R3̄m PdCoO₂(011̄2) contact to P3̄m1 HfSe₂(0001) by ML-r2SCAN+rVV10 with HSE06 band edges (remark: this method failed a lab check) => Schottky barrier to the conduction band 0.23 eV
LaY4Al5 (space group P4/mmm) by ML-DFT-r2SCAN => intraband plasma frequency 3.22 eV
W₂NaTe₄ (space group C2/m) by ML-DFT-PBEsol => electron-phonon resistivity at 300 K 136 μΩ cm
CdS/Al0.4375Ga0.5625As on InP(110) by ML-HSE06 + SOC (remark: this method failed a lab check) => VBO (CdS − Al₀.₄₃₇₅Ga₀.₅₆₂₅As) -1.36 eV
film of P4/mmm TaRu(101) on Fd3̄m TiW(100) [bcc (100)] by ML-r2SCAN+rVV10 (remark: this method failed a lab check) => ideal work of separation 4.65 J/m²
Ca₄Ge₃Pd₅ (space group I4mm) by ML-DFT-r2SCAN => electron-phonon resistivity at 300 K 48 μΩ cm
Li2PdF6 (space group P42/mnm) by ML-DFT-r2SCAN => mh* 5.3 m_0
amorphous Al₂₄.₃Si₁₀.₁Ti₃O₆₂.₆ by ML-DFT-HSE06 (remark: a learned potential made the glass) => estimated Eg (with band tails) 4.55 eV
Ag₂GeTeO₆ (space group P3̄1c) by ML-DFT-r2SCAN (remark: without LO-TO splitting) => ω_max(Γ) 681 cm^-1
Ce3AlS6 (space group Cmc21) by ML-r2SCAN+U (remark: without LO-TO splitting) => ω_max(Γ) 448 cm^-1
Ba₄Ti₃O₁₀ (space group I4/mmm) by ML-DFT-r2SCAN => Tr(κL)/3 of the isotopically pure material at 300 K (BTE, r2SCAN functional) 3.9 W m-1 K-1
ZrMnCuIn (space group F-43m) by ML-DFT-r2SCAN => formation energy from the elements -0.19 eV atom⁻¹
TaTcS₄ (space group Pm) by ML-r2SCAN+rVV10 => mh* 1.01 m_0
Ca₂ScSbO₆(101̄) (space group P2₁/c) by ML-RPBE => OH adsorption energy (RPBE) 0.50 eV
Ba₃Co₄Ga₁₇ (space group Cmmm) by ML-DFT-r2SCAN => estimated energy band gap 0.00 eV
amorphous Zr₃₂.₈Lu₅.₁Al₁.₆O₃₀.₃N₃₀.₃ by ML-DFT-r2SCAN (remark: a learned potential made the glass) => DC dielectric constant 27.4